Machine-learning estimates, not calculations

compound; space group; system; theory; result
zinc-blende BAs; -; Ge_B substitutional defect adjacent to C on the As sublattice; ML-predicted HSE06; binding energy (positive if they attract) (C_As(-1) + Ge_B(+1) → C_As–Ge_B(0)) 1 eV
zircon-type HfSiO4; -; O on Si's site next to Zn on Hf's site; ML-predicted HSE06; association energy for O_Si(-2) + Zn_Hf(-2) → O_Si–Zn_Hf(-4) -0.78 eV
zinc-blende GaAs; -; interstitial H atom and the C interstitial side by side; surrogate HSE06; charge-neutral pair binding energy 2.15 eV
wurtzite BeO; P63mc; nearest-neighbor pair of P on the Be site and substitutional K on the Be sublattice; ML-estimated HSE06; binding energy (positive if they attract) (K_Be(-1) + P_Be(+1) → K_Be–P_Be(0)) 1.13 eV
β-Si3N4; -; magnesium on the silicon site paired with selenium substituting for nitrogen; ML-estimated HSE06; binding energy, neutral complex from neutral partners 5.7 eV
sinoite (Si2N2O); -; H at an interstitial site next to the Zr-on-Si substitution; ML-predicted HSE06; reaction energy gain for Zr_Si(-2) + H_i(-1) → Zr_Si–H_i(-3) -0.42 eV
zinc-blende InP; -; single B atom replacing In as a nearest neighbour of the Be interstitial; ML-estimated HSE06; fixed-charge binding energy (q = +2) 0.45 eV
Hf0.5Zr0.5O2 in hafnia's polar orthorhombic form, with Hf and Zr in alternate (001) planes; -; antimony atom occupying a hafnium site beside an Al_Zr substitution; surrogate HSE06; fixed-charge binding energy (q = 0) 0.38 eV
α-GaN; -; nearest-neighbor pair of Mn on the Ga site and Cu in place of one Ga atom; ML-estimated HSE06; binding energy for all-neutral constituents 1.12 eV
molybdenite (MoS2); P63/mmc; Cl_S substitution paired with a Ni_i interstitial; surrogate HSE06; association energy for Cl_S(0) + Ni_i(0) + e⁻ → Cl_S–Ni_i(-1) 0.1 eV
rutile GeO2; -; single Ca atom replacing Ge with Zn on the Ge sublattice as its nearest neighbour; surrogate HSE06; pair binding energy (Ca_Ge(0) + Zn_Ge(-1) → Ca_Ge–Zn_Ge(-1)) 1.19 eV
4H-SiC; -; Al replacing a C atom next to substitutional Mg on the Si sublattice; ML-estimated HSE06; association energy for Al_C(+1) + Mg_Si(0) → Al_C–Mg_Si(+1) 2.41 eV